compound & symmetry & system & theory & remark & result \\
\hline
Ca1 F1 K1 Te1 & Pnma & - & ML-r²SCAN & - & estimated band gap 3.04 eV \\
amorphous Sb30Ge16Te54 & - & - & ML-r2SCAN+rVV10 & a learned potential made the glass & Young's modulus 22.6 GPa \\
S4 Tc1 W1 & Amm2 & neutral missing W atom (V_W), W-rich & ML-r2SCAN+rVV10 & - & formation energy 6.84 eV \\
a-Al0.57Nb0.43O1.93 & - & - & ML-r2SCAN with HSE06's shift & a learned potential made the glass; this method failed a lab check & estimated Tauc gap 4.37 eV \\
Gd1 Na1 O2 & P6_3/mmc & - & ML-GGA-PBEsol & - & static dielectric constant 16.4 \\
(100) B1 N3 Sr1 Zr3 surface & Pm-3m & - & ML-RPBE & - & adsorption energy of C by RPBE 1.65 eV \\
B14 Ca1 Ru1 & Imma & - & ML-r²SCAN & - & hole mass 0.99 m_e \\
SrSO4 (strontium sulphate) & Cmce & neutral missing Sr atom (V_Sr), Sr-rich & ML-r²SCAN & - & formation energy 12.23 eV \\
Ag1 Sb1 Se4 Zr1 & Imma & - & ML-HSE & - & electronic permittivity 11.5 \\
Hf2 Ir2 Pt3 Zr1 & I4/mmm & - & ML-r²SCAN & - & plasma frequency 4.57 eV \\
Ba2LaMnSe5 & Cmc21 & - & ML-r2SCAN+rVV10 & - & bulk modulus 39.0 GPa \\
(10-10) Ge2 O6 Tc1 surface & P-31m & - & ML-GGA-PBEsol & - & ionization potential 6.44 eV \\
ferroelectric orthorhombic hafnium(IV) oxide & - & Al on the Hf site (Al_Hf) & ML-r²SCAN & further charges may be stable & transition level above valence band (0/-1) 1.02 eV \\
NaTaO3/LaAlO3 on LaAl0.75Sc0.25O3(001) & - & - & an ML model of a dielectric-dependent hybrid + SOC & this method failed a lab check & hole barrier from the first layer into the second -0.31 eV \\
a-Ba0.61Hf0.39O1.39 & - & - & ML-r²SCAN & a learned potential made the glass & static dielectric constant 15.5 \\
Na2 Pb1 Sn4 Zn1 & Cc & - & ML-r²SCAN & - & static dielectric constant 35.5 \\
Be1 Cd1 P4 Sn2 & I-4 & - & ML-r2SCAN+rVV10 & - & bulk modulus 73 GPa \\
DyCrO3 & Cm & - & ML-r2SCAN+U & - & hole mass 6.2 m_e \\
a-Nb0.69Si0.31O2.34 & - & - & ML-r2SCAN+rVV10 & a learned potential made the glass & density 3.53 g/cm³ \\
Ac2Th2O7 & Fd-3m & - & ML-r2SCAN+rVV10 & - & formation energy -3.90 eV per atom \\
(001) As4 Cs2 Pt1 S2 Se6 surface & P-1 & - & ML-r2SCAN+rVV10 & - & ionization potential 4.66 eV \\
a-Ge0.25As0.36Sb0.05Te0.34 & - & - & ML-r2SCAN+rVV10 & a learned potential made the glass & density 5.27 g/cm³ \\
NbRh6In5 & Cmmm & - & ML-r²SCAN & - & shear modulus 65 GPa \\
Co1 Cr1 Si1 & Pnma & neutral missing Co atom (V_Co), Co-rich & ML-r²SCAN & - & formation energy 2.10 eV \\
Bi2S3 (bismuth sulphide) & R-3m & - & ML-r²SCAN & - & electronic permittivity by r2SCAN 11.7 \\
a-Sn0.71Ga0.12Hf0.1Si0.07O1.94 & - & - & ML-r2SCAN+rVV10 & a learned potential made the glass & Young's modulus 126 GPa \\
amorphous silicon boron oxynitride (B/(Si+B) = 0.2, N/(N+O) = 0.55) & - & - & ML-r2SCAN+rVV10 & a learned potential made the glass & density 2.61 g/cm³ \\
a-Sr0.55Ta0.27Ge0.18O1.58 & - & - & ML-r²SCAN & a learned potential made the glass & formation energy -3.00 eV/atom \\
TmIrSb & F-43m & - & ML-r²SCAN & without LO-TO splitting & highest zone-center phonon frequency 154 cm⁻¹ \\
(101) As2 O8 Sr1 V1 surface & C2/m & - & ML-r2SCAN+U & - & surface energy 0.58 J/m² \\
RbMg2AlS4 & P42/mbc & - & ML-r2SCAN+rVV10 & - & formation energy -1.53 eV per atom \\
Ac1 Ga1 O3 & R-3c & - & ML-r2SCANh & - & static dielectric constant 28.1 \\